Surrogate-model predictions

Ge-I, H_i–Li_Ge pair
functional: ML-predicted HSE06
remark: shallow levels aren't counted
transition level below conduction band (0/-2): 0.4 eV

InGaZnO4 (space group P2/m), La on Ga's site next to N on O's site, an ordered alloy
functional: estimated HSE06
remark: shallow levels aren't counted
transition level below conduction band (+4/+2): 1.93 eV

molybdenite (MoS2) (space group P63/mmc), Mo_i–Sb_Mo pair
functional: ML-HSE06
remark: shallow levels aren't counted
transition level below conduction band (+1/0): 0.14 eV

c-Si, interstitial vanadium atom complexed with Bi at a substitutional site
functional: ML-estimated HSE06
remark: shallow levels aren't counted
transition level below conduction band (+2/+1): 0.57 eV

2H-WSe2, Ni_W–Na_W pair
functional: surrogate HSE06
remark: shallow levels aren't counted
transition level below conduction band (0/-1): 1.09 eV

monoclinic ZrO2 (space group P21/c), C on Zr's site next to F on O's site
functional: estimated HSE06
remark: shallow levels aren't counted
transition level below conduction band (+3/+2): 4.89 eV

wurtzite ZnO (space group P63mc), Se_O–N_O pair
functional: ML-estimated HSE06
remark: shallow levels aren't counted
transition level below conduction band (0/-1): 0.9 eV

C (space group Fd-3m), K_i–Va_C pair
functional: ML-HSE06
remark: shallow levels aren't counted
transition level below conduction band (+1/0): 4.39 eV

monoclinic HfO2 (space group P21/c), vacancy of Hf next to interstitial Fe
functional: ML-predicted HSE06
remark: shallow levels aren't counted
transition level below conduction band (-1/-2): 3.23 eV

hexagonal La2O3 (space group P-3m1), Ta on La's site next to Zr on La's site
functional: ML-predicted HSE06
remark: shallow levels aren't counted
transition level below conduction band (+3/+1): 0.93 eV

rhombohedral LaAlO3, Be_La–Ba_La pair
functional: estimated HSE06
remark: shallow levels aren't counted
transition level below conduction band (-1/-2): 4.33 eV

α-GaN, Cr_i–F_N pair
functional: estimated HSE06
remark: shallow levels aren't counted
transition level below conduction band (+5/+4): 3.19 eV

2H-AlN, Fe_i–S_N pair
functional: surrogate HSE06
remark: shallow levels aren't counted
transition level below conduction band (+2/+1): 2.99 eV

MgO (space group Fm-3m), Sr on Mg's site next to Y on Mg's site
functional: ML-HSE06
remark: shallow levels aren't counted
transition level below conduction band (0/-1): 0.15 eV

sapphire (Al2O3), H_i–Cu_i pair
functional: estimated HSE06
remark: shallow levels aren't counted
transition level below conduction band (+2/0): 3.24 eV

ZrSiO4 (space group I41/amd), Zr_i–N_O pair
functional: surrogate HSE06
remark: shallow levels aren't counted
transition level below conduction band (0/-1): 0.81 eV